Surrogate-model predictions

LaTaO₄(100) [P2₁/c] covered by ZnAl₂O₄(110) [Fd3̄m] by surrogate r2SCAN+rVV10 -> work of separation (WoS) 1.6 J/m^2
TaO₂(101) [P4₂/mnm] covered by Hf₅Te₄(110) [I4/m] by surrogate r2SCAN+rVV10 -> work of separation (WoS) 1.2 J/m^2
Fm-3m Yb(110) on I4/mmm Ba2SnO4(001) by surrogate r2SCAN+rVV10 (remark: this method failed a lab check: work of separation) -> work of separation (WoS) 0.7 J/m^2
C2/m Pt3Si(11-1) on R-3c LaAlO3(0001) by surrogate r2SCAN+rVV10 (remark: this method failed a lab check: work of separation) -> work of separation (WoS) 1.3 J/m^2
RbHoSe₂(101̄1) [R3̄m] covered by Ru₂Si(001) [Pnma] by surrogate r2SCAN+rVV10 (remark: this method failed a lab check: work of separation) -> work of separation (WoS) 1.1 J/m^2
AgInS₂(101) [I4̄2d] covered by BaHCl(001) [P4/nmm] by surrogate r2SCAN+rVV10 -> work of separation (WoS) 0.3 J/m^2
Au(110) [Fm3̄m] covered by V₂C(110) [Pbcn] by surrogate r2SCAN+rVV10 -> work of separation (WoS) 4.8 J/m^2
MgSiAs₂(100) [I4̄2d] covered by AlGaN₂(010) [Pmc2₁] [wurtzite (10-10)] by surrogate r2SCAN+rVV10 -> work of separation (WoS) 1.8 J/m^2
FeNi₃(100) [Pm3̄m] covered by Ta₃Al₂C(100) [P4₁32] by surrogate r2SCAN+rVV10 -> work of separation (WoS) 4.6 J/m^2
As₂O₅(100) [P2₁2₁2₁] covered by KPrS₂(101̄4) [R3̄m] by surrogate r2SCAN+rVV10 -> work of separation (WoS) 1.6 J/m^2
LaSeF(101̄0) [P6₃/mmc] covered by PdAs₂(100) [Pa3̄] by surrogate r2SCAN+rVV10 (remark: this method failed a lab check: work of separation) -> work of separation (WoS) 0.6 J/m^2
P21/c Pd7Se2(001) on R-3m NaErS2(10-14) by surrogate r2SCAN+rVV10 (remark: this method failed a lab check: work of separation) -> work of separation (WoS) 1.1 J/m^2